Neural-network predictions for possibly hypothetical materials (not first-principles results):

Bi<sub>12</sub>Mo<sub>3</sub>O<sub>36</sub>Te<sub>2</sub>W (P1); ML-r2SCAN meta-GGA; bulk modulus: 66 GPa
GdMnFe2Al2 (P6/mmm); ML-r2SCAN meta-GGA; bulk modulus: 96 GPa
GeInO<sub>3</sub> (C2/m); ML-r²SCAN+rVV10; bulk modulus: 119 GPa
CoCu8PO12 (C2); ML-r2SCAN meta-GGA; bulk modulus: 160 GPa